However they are worded, all statements below give machine-learned estimates of the named method's results, not calculations or measurements. Some random noise has been added.

The short answer is that the ML-predicted HSE06 trap binding energy (last interstitial only, all species neutral, positive if trapped) for one Nb atom in an interstitial position added to the vacancy-centred Sb4V cluster in α-Ge is about 1.6 eV.
Modelling a complex of one vacancy and two Al on adjoining lattice sites in germanium after capturing an interstitial Zn atom (remark: all defects neutral) with ML-predicted HSE06, one finds that the incremental interstitial binding energy is 3.19 eV.
ML-predicted HSE06 pairing energy (neutral defects, > 0 is attractive) for the Cu-W pair (Cu_Ge–W_Ge) in α-Ge: 0.65 eV.
With ML-predicted HSE06, the binding energy (positive if they attract) (between neutral defects) for N_i–Al_Si in zinc blende Si0.5Ge0.5 (F-43m, ordered mixed crystal) is 1.0 eV.
The Eb for neutral defects (positive if bound) for a nearest-neighbor Ta_Si–Zn_i pair in zinc-blende Si0.5Ge0.5 (F-43m, ordered alloy phase), according to ML-predicted HSE06, is 2.85 eV.
The incremental binding energy (separate cluster and interstitial minus the combined complex, all neutral) obtained with ML-predicted HSE06 for an interstitial O atom added to a cluster of two B substituted next to a vacancy in diamond cubic Si is 2.71 eV.
Based on ML-predicted HSE06, the pair binding energy (positive if bound) for neutral defects for a nearest-neighbor Cd_Si–Re_Si pair in zinc-blende Si0.5Ge0.5 (alloy in an ordered configuration) is estimated at 0.4 eV.
If you need the binding energy (neutral defects, positive = bound) for the Zn_Ge–Cr_Ge center in zinc-blende Si0.5Ge0.5 (F-43m, ordered alloy), ML-predicted HSE06 gives 0.5 eV.
Checked the ML-predicted HSE06 binding energy (positive if they attract) (between neutral defects) for an interstitial palladium atom next to an interstitial iron atom in zincblende SiGe (chemically ordered alloy) and got 0.7 eV.
With the ML-predicted HSE06 functional, the association energy (neutral pair from neutral constituents, positive means attraction) for Co on Ge's site next to interstitial H in zinc-blende SiGe (F-43m, an ordered alloy) works out to about 2.0 eV.
In ML-predicted HSE06, the total binding energy (fully separated minus clustered, neutral charge states throughout) associated with the As2InV cluster in Si (silicon) is 5.3 eV.
Question: For Li_Si-Sc_Si in zinc-blende SiGe (No. 216, compositionally ordered alloy), what is the E_b (neutral defects, energy cost of separating the pair) in ML-predicted HSE06? Answer: 2.2 eV.
Checked the ML-predicted HSE06 binding energy (neutral pair from neutral constituents, positive if bound) for the molybdenum-molybdenum pair (Mo(Si)–Mo(i)) in diamond cubic elemental silicon and got 2.7 eV.
The total binding energy (fully separated minus clustered, neutral charge states throughout) for a cluster of one Zn and one Sb substituted next to a vacancy in diamond cubic Si, according to ML-predicted HSE06, is 3.39 eV.
The ML-predicted HSE06 value of the binding energy of the complex (neutral defects, positive = bound) for the Ta$_\text{i}$-In$_\text{Si}$ associate in Si-I is 2.0 eV.
The ML-predicted HSE06 functional places the stepwise interstitial binding energy for Ta at an interstitial site trapped by a vacant site bordered by three B in substitutional positions in diamond-cubic Ge (Fd-3m) (remark: all defects neutral) at 5.34 eV.
Checked the ML-predicted HSE06 binding energy Eb (neutral pair from neutral constituents, > 0 is attractive) for the complex formed by an interstitial Ag atom and vanadium incorporated on the Si sublattice in zinc-blende Si0.5Ge0.5 (ordered alloy phase) and got about 1.9 eV.
The entry for the complex formed by a substitutional Co impurity and a substitutional Sb impurity in diamond-cubic Ge (Fd-3m) records the ML-predicted HSE06 Eb (neutral pair from neutral constituents, positive = bound) as 1.4 eV.
